Approximate values from a learned model for known or invented materials (not calculations).

We ran ML-r²SCAN, against HSE06's band edges on the H interstitial in hexagonal BaTe [P6₃mc, hexagonal] and found that its depth ΔE of the deepest defect level from the closer of E_c and E_v is 1.15 eV. When Ni substituting for In in trigonal In₃AlSeS₅ [P3₁, trigonal] is calculated with ML-r²SCAN, against HSE06's band edges, the depth ΔE of the deepest defect level from the closer of E_c and E_v is 1.05 eV. When the Ni interstitial in tetragonal Mg₃Zn₂O₅ [I4/mmm, tetragonal] is calculated with ML-r²SCAN, against HSE06's band edges, the depth ΔE of the deepest defect level from the closer of E_c and E_v is 1.43 eV. When Bi substituting for Ce in hexagonal CeS₂ [P6₃mc, hexagonal] is calculated with ML-r²SCAN+rVV10, against HSE06's band edges, the depth ΔE of the deepest defect level from the closer of E_c and E_v is 0.476 eV. We ran ML-r²SCAN, against HSE06's band edges on the Cd interstitial in monoclinic Y₂Hf₂O₇ [C2/m, monoclinic] and found that its depth ΔE of the deepest defect level from the closer of E_c and E_v is 2.05 eV. We ran ML-r²SCAN, against HSE06's band edges on Ag substituting for Ge in tetragonal ZnAl₂GeN₄ [I-42m, tetragonal] and found that its depth ΔE of the deepest defect level from the closer of E_c and E_v is 1.88 eV. When Si on P's site in SGeP4N8 [Pc] is calculated with ML-r²SCAN+rVV10, against HSE06's band edges, the depth ΔE of the deepest defect level from the closer of E_c and E_v is 0.90 eV. When the Cl interstitial in tetragonal Cu₂CdGeS₄ [I-4, tetragonal] is calculated with ML-r²SCAN+rVV10, against HSE06's band edges, the depth ΔE of the deepest defect level from the closer of E_c and E_v is 0.67 eV.